Approximate values from a learned model for possibly hypothetical materials (not first-principles results):

Fe6AuGa (space group P42/nmc) was studied in ML-r2SCAN meta-GGA, where its longitudinal sound velocity equals 4.8 km/s.